Learned estimates of DFT results for real and hypothetical materials.

[ML-r²SCAN+rVV10] 1L MoSSe (S side down) contacted by aluminum(111): Wad (unrelaxed) = 0.47 J m⁻²
[ML-r²SCAN+rVV10] monolayer WSSe (S side down) on PdTe2: Wad (unrelaxed) = 0.28 J m⁻²
[ML-r²SCAN+rVV10] 1L WSSe (S side down) contacted by hafnium nitride (100): Wad (unrelaxed) = 1.42 J m⁻²
[ML-r²SCAN+rVV10] 1L indium monoselenide contacted by iron(100): Wad (unrelaxed) = 3.26 J m⁻²